Neural-network predictions for possibly hypothetical materials:

According to ML-r2SCAN, a largely disordered Zr3Rh/a-Al2O3 stack (remark: a learned potential made the glass; this method failed a lab check) has an EWF of 3.62 eV.